Learned estimates of DFT results for possibly hypothetical materials (not first-principles results).

CaSiP2 (space group P41212), (001) surface plane by ML-r²SCAN => IP 5.2 eV
K2AuH3 (space group C2/c) by ML-r2SCAN, quasi-harmonic to first order => r²SCAN orientation-averaged coefficient of linear thermal expansion at 300 K 31 10⁻⁶/K